ML-r2SCAN+rVV10 gives Ge2 S10 Sb3 Sc3 Se1 (P-1, triclinic) a distance to the next valence band of 0.161 eV.

ML-r²SCAN predicts that Sc4Zn (R-3m) has an interband ε2 (5 eV) of 4.64.

ML-r²SCAN predicts that TaNbPMn (F-43m) has an interband ε2 (1.5 eV) of 30.7.

ML-r2SCAN+rVV10 predicts that SnS (tin(II) sulfide) (Pmn2_1, orthorhombic) has a vibrational free energy (100 K) of 20.4 meV/atom.